Estimated by a model fitted to DFT

With ML-estimated r2SCAN+rVV10, we obtain for SrMg(111)/titanium cobalt antimonide (110) (remark: this method failed a lab check: work of separation) a separation work of 1.92 J m⁻².
With ML-estimated r2SCAN+rVV10, we obtain for P213 PdGa(100) on P42/nmc ZrO2(001) (remark: this method failed a lab check: work of separation) a separation work of 1.01 J m⁻².
With ML-estimated r2SCAN+rVV10, we obtain for P63/mmc Ti2GaC(0001) on P21/m MoTe2(001) a separation work of 2.35 J m⁻².
With ML-estimated r2SCAN+rVV10, we obtain for palladium monogermanide (011)/V3Sn(111) a separation work of 3.55 J m⁻².
Calculations on yttrium monosilicide (010)/SiGe(110) with ML-estimated r2SCAN+rVV10 (remark: this method failed a lab check: work of separation) yield a separation work of 2.09 J m⁻².
With ML-estimated r2SCAN+rVV10, we obtain for P63/mmc Ti2GaC(0001) on Pm-3m ScPt3(100) a separation work of 5.59 J m⁻².
Calculations on P6/mmm ThIr5(11-21) on P-1 Ca2V2O7(001) with ML-estimated r2SCAN+rVV10 (remark: this method failed a lab check: work of separation) yield a separation work of 2.03 J m⁻².
With ML-estimated r2SCAN+rVV10, we obtain for PtCoO2(01-12)/zinc oxide (0001)A (remark: this method failed a lab check: work of separation) a separation work of 1.64 J m⁻².